Estimated by a model fitted to DFT

ML-predicted r2SCAN+rVV10 run on orthorhombic YGe3(010)/cubic HfIr3(111) interface finished: work of separation = 4 J/m²
ML-predicted r2SCAN+rVV10 run on tetragonal MnPt(110)/monoclinic InTaO4(11-1) interface (remark: this method failed a lab check: work of separation) finished: work of separation = 1.5 J/m²